At the ML-GW (G₀W₀@r2SCAN) level, WTi3Hf15O38 (space group No. 8) shows a predicted energy gap of 1.88 eV.

According to ML-DFT-HSE06, NCa2SbF6 (space group No. 65) has a predicted energy gap of 4.32 eV.